formula & symmetry & functional & enthalpy of formation [eV per atom] \\
\hline
SrBi4Te7 & I-42d & ML-r2SCAN+rVV10 & -0.50 \\